Rough figures, taken from calculations and perturbed at random

[approximate HSE06] HfO2 (Pca21), Sc on Hf's site next to Ta on Hf's site (remark: some electrons of Sc_Hf–Ta_Hf(-4) may be the host's own; some electrons of Sc_Hf–Ta_Hf(-5) may be the host's own; Sc_Hf–Ta_Hf(-5) may not be converged): transition level ε(-5/-4) measured from the VBM = 6.03 eV
[approximate r²SCAN] GaN (P63mc), V_Ga-mediated Hf_Ga diffusion, wurtzite, q=-2: migration energy in the (0 0 1) plane = 2.19 eV
[approximate HSE06] m-ZrO2, H–Ca defect pair (H_i–Ca_Zr): transition level ε(-3/-1) measured from the VBM = 4.84 eV
[approximate HSE06] 4H-SiC (P63mc), B on Si's site next to interstitial C: pair binding energy for Fermi energy at the valence band edge (> 0 is attractive) = 3.66 eV
[approximate HSE06] diamond cubic Si (Fd-3m), C on Si's site next to interstitial Cu (remark: the host may rearrange around C_Si–Cu_i(-1)): transition level ε(-1/+1) measured from the VBM = 0.87 eV